Rough figures, taken from calculations and perturbed at random

compound, symmetry, system, functional, remark, binding energy (positive if they attract) (Ga_Al(0) + v_Al(+1) → Ga_Al–v_Al(+1)) [eV]
θ-Al2O3, C2/m, V_Al defect next to Ga on the Al sublattice, approximate HSE06, the host may rearrange around v_Al(+1), -0.74